Output of a DFT surrogate for real and hypothetical materials:

[ML-r2SCAN] AcYH2SeS (space group P2, #3), (001)-oriented surface: surface formation energy = 0.76 J/m^2
[ML-r2SCAN] HfCo6Ni2WO16 (space group R-3, #148): isotropic average of the lattice thermal conductivity tensor at room temperature without isotopic disorder (phonon Boltzmann equation, r2SCAN meta-GGA) = 14.2 W m⁻¹ K⁻¹
[ML-r²SCAN+rVV10, from the Fermi surface] Ta3Si2 (space group Fddd, #70): average plasma frequency = 3.17 eV
[ML-r²SCAN+rVV10] NiAg2Sn4 (space group C2/m, #12): shear modulus of elasticity = 29.8 GPa
[ML-r2SCAN] Sr2MgSbWO9 (space group P21/c, #14) (remark: without LO-TO splitting): highest optical phonon frequency at Γ = 823 cm-1
[ML-r2SCAN] Ti2Pt3Zn (space group C2/m, #12): bulk elastic modulus = 202 GPa
[ML-HSE06 with spin–orbit coupling] AlAsSb (81.25% Sb)/CdSe heterostructure, coherently strained to (110)-oriented InAs (remark: this method failed a lab check): band offset VBM(AlAs0.1875Sb0.8125) − VBM(CdSe) = 1.12 eV
[ML-r²SCAN+rVV10 with HSE06 band edges] Fm-3m YSb (100) on top of R-3m Bi2Te2Se (0001) (remark: this method failed a lab check): electron injection barrier = -0.76 eV
[ML-r²SCAN+rVV10] Co4(CO3)Cl6·H2O (space group P21/m, #11), Cl_O + O_Cl antisite pair, charge: 0: ΔE for site exchange of a nearby atom pair = 3.00 eV
[ML-r²SCAN+rVV10] Cu4Bi2O (space group P-1): bulk elastic modulus = 60 GPa
[ML-r²SCAN+rVV10] a-ZrSiYTaOx (Zr:Si:Y:Ta = 63:21:8:8) (remark: a learned potential made the glass): ΔEf = -3.47 eV/atom
[ML-PBEsol] TiTaAuC (space group R3m, #160): bulk elastic modulus = 201 GPa
[ML-r²SCAN+rVV10] MnP-type IrSi (011) with a Ni (001) overlayer (remark: this method failed a lab check): interfacial cleavage energy = 4.03 J/m^2
[ML-HSE06] Ba2Li2Y3As4P13 (space group P21/m, #11): estimated bandgap energy = 1.10 eV
[ML-r²SCAN+U] N9VO25 (space group Pnma) (remark: without LO-TO splitting): highest optical phonon frequency at Γ = 1807 cm-1
[ML-r2SCAN] LaV2Ir2 (space group I4/mmm, #139), (112)-oriented surface: WF = 3.60 eV